Surrogate-model predictions

formula, functional, remark, result
Mo2N(001) (I41/amd)/MgCu2(100) (Fd-3m) interface, ML-predicted r²SCAN+rVV10, -, interface separation energy 2.82 J m⁻²
Fe3Al(100) (Fm-3m)/Ni(110) (Fm-3m) interface, ML-predicted r²SCAN+rVV10, -, interface separation energy 4.63 J m⁻²
P63/mmc Ti(0001) on P63/mmc BaAgSb(10-10), ML-predicted r²SCAN+rVV10, this method failed a lab check: work of separation, interface separation energy 1.53 J m⁻²
NbB(111) (Cmcm)/Nb5Te4(110) (I4/m) interface, ML-predicted r²SCAN+rVV10, -, interface separation energy 2.1 J m⁻²
interface between Hf(0001) and PbWO4(001), ML-predicted r²SCAN+rVV10, this method failed a lab check: a work of adhesion's change between two substrates, work of interfacial separation per unit area 2.6 J m⁻²
PtSn2(111) (Fm-3m)/Sn(110) (I41/amd) interface, ML-predicted r²SCAN+rVV10, -, interface separation energy 1.16 J m⁻²
P6322 Ni3N(10-11) on I4/mcm TiSb2(110), ML-predicted r²SCAN+rVV10, -, interface separation energy 3.32 J m⁻²
Ccce AuSn4(010) on P6422 TaSi2(10-10), ML-predicted r²SCAN+rVV10, -, interface separation energy 2.1 J m⁻²
Cmcm Zr3AlN(010) on R-3c LaAlO3(11-20), ML-predicted r²SCAN+rVV10, this method failed a lab check: work of separation, interface separation energy 2.31 J m⁻²
Y2C3(110) (I-43d)/LiZnP(110) (F-43m) interface, ML-predicted r²SCAN+rVV10, this method failed a lab check: work of separation, interface separation energy 1.84 J m⁻²
FeB(001) (Pnma)/Al(111) (Fm-3m) interface, ML-predicted r²SCAN+rVV10, -, interface separation energy 2.85 J m⁻²
Hf(10-10) (P63/mmc)/PbTe(100) (Fm-3m) interface, ML-predicted r²SCAN+rVV10, this method failed a lab check: work of separation, interface separation energy 2.23 J m⁻²
F-43m GaP(110) on I4/mmm Na4OI2(001), ML-predicted r²SCAN+rVV10, -, interface separation energy 0.22 J m⁻²
ZrRh3(100) (Pm-3m)/ScF3(110) (Pm-3m) interface, ML-predicted r²SCAN+rVV10, this method failed a lab check: work of separation, interface separation energy 1.13 J m⁻²
Pm-3m ZrRh3(111) on C2/m Sr2Ru3O10(100), ML-predicted r²SCAN+rVV10, -, interface separation energy 2.65 J m⁻²
interface between CuPd(110) and NbSi2(0001), ML-predicted r²SCAN+rVV10, "this method has passed no lab check, and failed one on pairs that react", work of interfacial separation per unit area 3.98 J m⁻²